Values estimated by a neural network for materials that may not exist

With ML-r²SCAN+rVV10, we obtain for Bi2SeTe2 [No. 166] a me* of 0.132 m_e.
With ML-r²SCAN+rVV10, we obtain for the tetragonal AgYTe2(001)/orthorhombic Si2N2O(110) interface (remark: this method failed a lab check) an interface separation energy of 1.10 J/m2.
With ML-r²SCAN+rVV10, we obtain for the (010) face of zirconium tetrabromide (ZrBr4) [No. 13] (from the bulk band edges) an ionization potential of 7.43 eV.
With ML-r²SCAN, we obtain for AuNiSi [P213] a plasma energy ħω_p of 3.69 eV.
Calculations on the hexagonal BN(0001)/α-Ti3SiC2(0001) interface with ML-r²SCAN+rVV10 (remark: this method failed a lab check) yield an interface separation energy of 1.30 J/m2.
With ML-r²SCAN+rVV10, we obtain for bilayer Nb2CuSe4 (remark: this method failed a lab check) a separation work of 0.402 J/m2.
Calculations on AlB2GaO6(0001) [No. 173] with ML-r²SCAN yield an ionization potential of 6.82 eV.
Calculations on an isolated Ir impurity in carbon (C) [No. 194] with ML-r²SCAN+rVV10 yield a heat of solution with respect to the pure elemental solute of 5.61 eV.
Calculations on the tetragonal Th2N2Te(101)/hexagonal BN(0001) interface with ML-r²SCAN+rVV10 (remark: this method failed a lab check) yield an interface separation energy of 0.36 J/m2.
Calculations on Cd diffusion via vacancies in Cd2O16Sn7 [No. 8] (ion charge: 2, path: the easiest) with ML-HSE06 on a learned potential's paths yield a migration energy barrier of 1.71 eV.
Calculations on the HfSiS/single-layer GaS junction with ML-r²SCAN+rVV10 with HSE06 band edges (remark: this method failed a lab check) yield a ΦBn of 1.19 eV.
With an ML model of a dielectric-dependent hybrid+SOC, we obtain for the SrZrxSn1−xO3 (x = 0.25)/SrZrxHf1−xO3 (x = 0.5) interface on Ba0.5Ca0.5TiO3(001) (remark: this method failed a lab check) a conduction band offset of SrZr0.5Hf0.5O3 with respect to SrZr0.25Sn0.75O3 of 0.61 eV.
With ML-GGA-PBEsol, we obtain for the (10-14) face of magnesium silicon nitride (MgSiN2) [No. 166] an ionization potential of 4.69 eV.
Calculations on LuNaO4Si(010) [No. 62] with ML-r²SCAN yield a ΔE_S* (r2SCAN) of 0.17 eV.
With ML-r²SCAN with hybrid band edges, we obtain for amorphous Ta0.6La0.4O2.1 on SiGe (remark: a learned potential made the glass; this method failed a lab check) a conduction band offset of Ta0.6La0.4O2.1 with respect to SiGe of 1.70 eV.
With ML-r²SCAN, we obtain for Ca10NiRu8Zn(11-20) [No. 189] an E_vac − EF of 2.63 eV.
With ML-r²SCAN+rVV10 with HSE06 band edges, we obtain for the As(0001)/single-layer GaS junction (remark: this method failed a lab check) a ΦBn of 0.76 eV.
Calculations on Au8Pd7SbZn3 [No. 65] with ML-r²SCAN yield a G-modulus of 31.9 GPa.
With ML-r²SCAN, we obtain for AsRh2Zr2 [No. 127] a plasma energy ħω_p of 3.78 eV.
With ML-r²SCAN+rVV10, we obtain for the TaOsSe4 homobilayer (remark: this method failed a lab check) a separation work of 0.356 J/m2.
Calculations on Fe4GaZr(100) [No. 216] with ML-r²SCAN yield an E_vac − EF of 4.00 eV.
With ML-r²SCAN+rVV10 with HSE06 band edges, we obtain for a V_In center in AsInMgS [No. 160] (growth conditions most conducive to defect formation) (remark: further charges may be stable) a formation energy (EF = Eg/2) of 2.69 eV.
With ML-r²SCAN+rVV10 with HSE06 band edges, we obtain for the Ru(10-10)/single-layer GaSe junction (remark: this method failed a lab check) a ΦBn of 0.97 eV.
With ML-r²SCAN, we obtain for RbH2PO4·H2O [No. 14] a me* of 0.50 m_e.
With ML-r²SCAN, we obtain for C4H8Br4O2Sn [No. 60] (remark: without LO-TO splitting) a maximum zone-center phonon frequency (no LO-TO splitting) of 3468 cm^-1.
With ML-HSE, we obtain for CoO6PdSr3(111) [No. 15] (from the bulk band edges) an ionization potential of 4.47 eV.
With ML-r²SCAN, we obtain for Ac6AsBi2O9 [No. 225] a predicted band-gap energy of 0.00 eV.
With ML-r²SCAN+rVV10, we obtain for S6Sn3Te(001) [No. 15] (from the bulk band edges) an ionization potential of 5.67 eV.
Calculations on tetragonal AgTaF6(102) covered by body-centered cubic K(110) with ML-r²SCAN+rVV10 with HSE06 band edges (remark: this method failed a lab check) yield a ΦBn of 1.12 eV.
With ML-HSE06+SOC, we obtain for the In0.625Al0.25Ga0.125As/GaAs1−xSbx (x = 0.875) interface on InP(001) (remark: this method failed a lab check) a conduction band offset of GaAs0.125Sb0.875 with respect to In0.625Al0.25Ga0.125As of 0.59 eV.
Calculations on monolayer ZrSe2 on Ir(100) with ML-r²SCAN+rVV10 yield an unrelaxed work of separation W_sep of 1.80 J/m2.
With ML-r²SCAN, quasi-harmonic to first order, we obtain for Ca6Hf4O24Sn3Zr2 [No. 2] a mean linear thermal expansion coefficient at 300 K from r2SCAN of 7.3 ppm/K.